Task: estimate the ML-HSE06 hybrid DFT result for PtW₅YP₂ (P4/mmm).
Answer: estimated band gap 0.00 eV

Q: What does ML-evGW0 give for PbLi₂GeS₄ (I4̄2m)?
A: The estimated band gap is 3.23 eV.

Task: estimate the ML-HSE06 hybrid DFT result for Li₂NaFBr₂ (Cmc2₁).
Answer: estimated band gap 6.14 eV

Task: estimate the ML-HSE06 hybrid DFT result for Nb₄SnBa₇Si₄O₂₄ (C2).
Answer: estimated band gap 1.32 eV

Q: What does ML-HSE06 hybrid DFT give for Tl₂RbAsF₈ (P1̄)?
A: The estimated band gap is 4.88 eV.

Q: What does ML-HSE06 hybrid DFT give for C₃₀H₃₆Br₂N₂O₄ (P1̄)?
A: The estimated band gap is 4.23 eV.

Task: estimate the ML-HSE06 hybrid DFT result for TaCr₃S₈ (R3̄m).
Answer: estimated band gap 0.00 eV

Q: What does ML-HSE06 hybrid DFT give for CrAlY₆O₁₂ (C2/c)?
A: The estimated band gap is 4.63 eV.

Q: What does ML-DD-RSH-CAM with spin-orbit coupling give for K₆Mg₂SiPt₄O₁₂ (P2₁)?
A: The estimated band gap is 3.94 eV.

Task: estimate the ML-HSE06 hybrid DFT result for Se₈H₈Br₂O (P2₁/m).
Answer: estimated band gap 2.55 eV

Task: estimate the ML-HSE06 hybrid DFT result for Ga₂PdZr₂ (P4/mbm).
Answer: estimated band gap 0.00 eV

Task: estimate the ML-HSE06 with spin-orbit coupling result for In₅LiMg₁₀N₁₂ (P4₂/mnm).
Answer: estimated band gap 1.52 eV

Task: estimate the ML-DD-r2SCANH with spin-orbit coupling result for SbTaO₄ (Pbcn).
Answer: estimated band gap 4.31 eV

Task: estimate the ML-HSE06 hybrid DFT result for CuCaTe2O8 (C2/c).
Answer: estimated band gap 3.36 eV

Task: estimate the ML-HSE06 hybrid DFT result for C₁₅H₉BiO₂ (P23).
Answer: estimated band gap 4.04 eV

Q: What does ML-HSE06 hybrid DFT give for Sr₄Mn₃SeO₄F₁₂ (P4̄m2)?
A: The estimated band gap is 3.11 eV.